Estimates for ideal, clean interfaces

Co(0001) on B-terminated YB2(0001) (aluminium diboride type) by ML-r²SCAN+rVV10 (remark: this method has passed no lab check, and failed one on pairs that react) -> separation work 5.61 J m-2
P63/mcm Zr5Si3(10-10) on P-4m2 AlInP2(112) [zincblende (110)] by ML-r²SCAN+rVV10 (remark: this method failed a lab check: work of separation) -> ideal work of separation (W_sep) 2.54 J m-2
film of monoclinic Pt3Si(11-1) on bcc Li(110) by ML-r²SCAN+rVV10 -> ideal work of separation (W_sep) 3.02 J m-2
Ta(110) on B-terminated ScB2(0001) (aluminium diboride type) by ML-r²SCAN+rVV10 (remark: this method has passed no lab check, and failed one on pairs that react) -> separation work 7.71 J m-2
Cmcm TaB(111) on R-3m PtCoO2(01-12) by ML-r²SCAN+rVV10 -> ideal work of separation (W_sep) 3.28 J m-2
film of cubic KCl(100) on rhombohedral Ca2PI(10-14) by ML-r²SCAN+rVV10 -> ideal work of separation (W_sep) 0.57 J m-2
Cu(001) on HfSi2(101) (C49 type) by ML-r²SCAN+rVV10 (remark: this method has passed no lab check, and failed one on pairs that react) -> separation work 2.96 J m-2
R3m Sb2TeSe2(0001) on Ibam Ba2ZnAs2(010) by ML-r²SCAN+rVV10 -> ideal work of separation (W_sep) 0.52 J m-2
film of orthorhombic CoGe2(110) on tetragonal ZnCN2(100) by ML-r²SCAN+rVV10 (remark: this method failed a lab check: work of separation) -> ideal work of separation (W_sep) 0.67 J m-2
film of tetragonal W2B(001) on hexagonal Tc(0001) by ML-r²SCAN+rVV10 -> ideal work of separation (W_sep) 5.87 J m-2
film of orthorhombic Pd2B(110) on orthorhombic Ca3SiO(001) by ML-r²SCAN+rVV10 (remark: this method failed a lab check: work of separation) -> ideal work of separation (W_sep) 2.41 J m-2
Ce(111) on Ti-ended Ti2SnC(0001) (211 MAX structure) by ML-r²SCAN+rVV10 (remark: this method has passed no lab check, and failed one on pairs that react) -> separation work 2.95 J m-2
film of hexagonal PbI2(0001) on cubic Ge(111) by ML-r²SCAN+rVV10 -> ideal work of separation (W_sep) 0.32 J m-2
film of TaN(10-10) [P-6m2] on cubic SrF2(111) by ML-r²SCAN+rVV10 (remark: this method failed a lab check: work of separation) -> ideal work of separation (W_sep) 0.47 J m-2
film of fcc Al(110) on L21 Co2FeAl(100) by ML-r²SCAN+rVV10 -> ideal work of separation (W_sep) 4.64 J m-2
film of hexagonal PdTe(10-10) on cubic TmAu(100) by ML-r²SCAN+rVV10 -> ideal work of separation (W_sep) 2.73 J m-2
P-6m2 MoC(11-20) on I4/mcm Ta2Ni(211) by ML-r²SCAN+rVV10 -> ideal work of separation (W_sep) 5.2 J m-2
Pa-3 PdSb2(111) on P63/mmc Zr3Al3C5(0001) by ML-r²SCAN+rVV10 -> ideal work of separation (W_sep) 2.6 J m-2
film of fcc Ni(111) on tetragonal HfH2(101) by ML-r²SCAN+rVV10 -> ideal work of separation (W_sep) 3.57 J m-2
P213 CoSi(110) on P63/mmc Hf2S(0001) by ML-r²SCAN+rVV10 -> ideal work of separation (W_sep) 4.05 J m-2
film of trigonal Ti3O(10-10) on orthorhombic Nb2C(100) by ML-r²SCAN+rVV10 -> ideal work of separation (W_sep) 4.2 J m-2
film of rhombohedral Ca2PI(10-14) on cubic MgSe(100) by ML-r²SCAN+rVV10 -> ideal work of separation (W_sep) 0.51 J m-2
F-43m ZnTe(100) on P4/nmm BaHCl(001) by ML-r²SCAN+rVV10 -> ideal work of separation (W_sep) 0.45 J m-2
P63/m Ti3Se4(10-10) on P63/mmc Lu(10-11) by ML-r²SCAN+rVV10 -> ideal work of separation (W_sep) 2.23 J m-2